ML-r2SCAN+SOC predicts that Ge7H15NaO7Te (P21) has an electronic band gap at the r2SCAN+SOC level of 3.3 eV.

ML-r2SCAN+SOC predicts that AuAsOSe (P21) has an electronic band gap at the r2SCAN+SOC level of 2.0 eV.

ML-r2SCAN+SOC predicts that Na₂TaAsN₄ (I4̄) has an electronic band gap at the r2SCAN+SOC level of 3.4 eV.

ML-r2SCAN+SOC gives CsUO3F (P21/m) an electronic band gap at the r2SCAN+SOC level of 1.8 eV.

ML-r2SCAN+SOC predicts that Li2Ca2SbAs (Pmc21) has an electronic band gap at the r2SCAN+SOC level of 1.1 eV.

ML-r2SCAN+SOC gives LiPbO₂ (P4₂/mmc) an electronic band gap at the r2SCAN+SOC level of 0.7 eV.

ML-r2SCAN+SOC predicts that Ge8H4Cu3N7 (C2/c) has an electronic band gap at the r2SCAN+SOC level of 1.2 eV.

ML-r2SCAN+SOC predicts that SrCl₂ (Pbcn) has an electronic band gap at the r2SCAN+SOC level of 6.2 eV.